The numbers that follow are not calculations or measurements: all are machine-learned estimates of what the specified method would give. Some random noise has been added.

Modelling one S atom in an interstitial position at the Si(110) face beneath a layer of Zr5Ge3 (remark: an idealized interface) with ML-predicted r2SCAN, one finds that the interface segregation energy (referenced to the dopant inside the semiconductor, negative if the best interface site attracts it) is about -1.7 eV.
For the 1NN complex of one Cl atom in an interstitial position with Bi occupying one O site in β-Ga2O3, the ML-predicted HSE06 neutral-state binding energy is 0.6 eV.
The table lists the ML-predicted HSE06 capture energy (drop in energy on adding one neutral interstitial to the neutral cluster) for the defect in germanium made by adding a single B interstitial to the Al3V complex as about 4.8 eV.
Property: binding energy (separated minus paired, all defects neutral); system: an extra Zr atom between lattice sites paired with Au occupying one Ge site at nearest-neighbour distance in germanium; ML-predicted HSE06 value: 1.93 eV.
Checked the ML-predicted HSE06 defect binding energy (pair and separate parts all uncharged, positive means bound) for H at a site normally held by O as a nearest neighbour of the Mn interstitial in Ga2O3 (C2/m) and got 2.39 eV.
With ML-predicted r2SCAN, the segregation energy (negative when the best interface site is more stable than a site inside the semiconductor) for the ZrNi2Ga (relaxed from COD 1522464)/Ge(110) interface with Se substituting for Ge (remark: an idealized interface) is -2.8 eV.
If you need the pairwise binding energy for a complex of an extra Ta atom between lattice sites and substitutional Zn on the Si site at nearest-neighbour separation in silicon (remark: all defects neutral), ML-predicted HSE06 gives about 2.53 eV.
When rhombohedral trifluoride-type AlF3(01-12) coated with Sn(100), with an amount of Mg equivalent to 1.10 ML at the boundary (remark: not checked against measurements) is treated with ML-predicted r2SCAN, the relaxed interfacial work of separation is 0.6 J/m².
ML-predicted HSE06 pair binding energy (energy of the isolated neutral defects minus that of the neutral pair) for GaSb with Br at a site normally held by Sb sitting right next to one F atom in place of a host Sb atom: 2.2 eV.
The entry for the Zr interstitial immediately neighbouring the Sr_Y substitutional defect in bixbyite Y2O3 records the ML-predicted HSE06 binding energy (drop in energy from two distant neutral defects to one neutral pair) as 5.4 eV.
For a system consisting of the Ir(001)/ZrSiO4(100) (zircon structure) stack with 4.2 atoms/nm² of C between the layers (remark: not checked against measurements), the ML-predicted r2SCAN relaxed work of separation (cost per unit area of detaching the film, with the impurity on the more favourable face) is 0.2 J/m².
The film-substrate work of separation (including relaxation, with the impurity remaining on the surface where it is more stable) obtained with ML-predicted r2SCAN for the Ru(0001)/BaSO4(100) (baryte structure) junction incorporating 13.0 atoms/nm² of Mg (remark: not checked against measurements) is about 0.69 J/m2.
In the ML-predicted r2SCAN+rVV10 description of an interface holding C at 7.9 atoms per nm² between Nb(110) and Nb2O5(111) (B-type pentoxide structure) (remark: this method failed a lab check: a work of adhesion's change between two substrates), the separation energy per unit area (after relaxation, impurity kept on the side that minimizes the energy) is about 2.2 J/m2.
As for an interface between CuGa2 (relaxed from COD 1524302) and Si(111) containing the Sb-on-Si substitution (remark: an idealized interface), the segregation energy per atom (most stable interface position minus a position inside the semiconductor) with ML-predicted r2SCAN comes out at -1.1 eV.
In the case of a vacant site bordered by three C and one Bi in substitutional positions in silicon, the cluster binding energy (isolated neutral vacancy and dopants minus the neutral cluster) from ML-predicted HSE06 is 3.71 eV.
Property: interfacial dopant segregation energy; system: Bi substituting for Si at an interface site in the IrO2 (rutile type)/Si(110) stack (remark: an idealized interface); ML-predicted r2SCAN value: -1.0 eV.
The film-substrate work of separation (including relaxation, with the impurity remaining on the surface where it is more stable) for the Al(111)/HfO2(001) (tetragonal zirconia structure) interface after the addition of 9.4e14 B atoms per square centimetre (remark: not checked against measurements), according to ML-predicted r2SCAN, is 1.1 J/m2.
